According to ML-r²SCAN, RuLaC2 (Cmcm, orthorhombic) has an estimated bandgap of 0.00 eV.
At the ML-r²SCAN+rVV10 level, Bi8Al15MoP8 (C2, monoclinic) shows an estimated bandgap of 0.13 eV.
At the ML-r²SCAN+rVV10 level, BeMg4Rb2Te6 (P312, trigonal) shows an estimated bandgap of 2.59 eV.
According to ML-r²SCAN+rVV10, CaP5H12C5Cl3 (Cm, monoclinic) has an estimated bandgap of 4.25 eV.
At the ML-r²SCAN level, MoLaZn2O6 (Pc, monoclinic) shows an estimated bandgap of 0.42 eV.
According to ML-r²SCAN, Be4ZrC3 (R-3m, rhombohedral) has an estimated bandgap of 0.00 eV.
According to ML-r²SCAN+rVV10, SnRu3 (Pmna, orthorhombic) has an estimated bandgap of 0.00 eV.
According to ML-r²SCANh, Li9GaSiH27Ir6 (P-1, triclinic) has an estimated bandgap of 0.96 eV.